{"compound": "tetragonal tricalcium diphosphide (Ca3P2)", "space_group": "#122", "method": "ML-r2SCAN", "lattice contribution to the thermal conductivity at 300 K (directional average, single isotope per element, r2SCAN + BTE) [W m⁻¹ K⁻¹]": 2.34}
{"compound": "rhombohedral K2Rb2CdF6", "space_group": "#167", "method": "ML-r2SCAN and r2SCAN+rVV10", "static dielectric constant κ": 6.26}
{"compound": "monoclinic Cu4B4TeS7", "space_group": "#3", "method": "ML-HSE06", "predicted Eg [eV]": 2.38}
{"compound": "monoclinic Ge5S8", "space_group": "#12", "method": "ML-r2SCAN, quasi-harmonic to first order", "mean linear thermal expansion coefficient at 300 K from r2SCAN [ppm/°C]": 16.4}